BaPaNiAs₂ (P4mm, no. 99) / ML-r²SCAN / bulk modulus 69 GPa
TeSO (P1̄, no. 2) / ML-r²SCAN / hole mass 1.09 m_e